Properties predicted by machine learning (not simulated directly):

amorphous P54Fe46 oxide by ML-r2SCAN+rVV10 (remark: a learned potential made the glass) → mean coordination of the cations 4.39
Ir₄VY₂Si₃ (space group P4̄m2, no. 115) by ML-DFT-r2SCAN → hydrostatic bulk modulus 190 GPa
HgCe₂O₄ (space group I4₁/a, no. 88) by ML-DFT-r2SCAN → ionic permittivity 17.1
β-Ga₂O₃(010) covered by LaC₂ by ML-r2SCAN with HSE06 band edges (remark: this method failed a lab check) → hole barrier 4.10 eV
Ir₄Mg₂Sc₂B (space group I4/mmm, no. 139) by ML-DFT-r2SCAN → interband ε2 (0.5 eV) 28.0
MnSnO2 (space group Cmc21), interstitial Mn, in the growth that favours it most by ML-r2SCAN with HSE06 band edges (remark: further charges may be stable) → formation energy with Fermi level at valence band top (charge 0) 2.58 eV
Pt₃OsU (space group P1, no. 1) by ML-DFT-r2SCAN → size of the spin polarisation at Fermi level 3.2 %
SnAuAg₂ (space group Ama2, no. 40) by ML-DFT-r2SCAN → density 11.6 g/cm³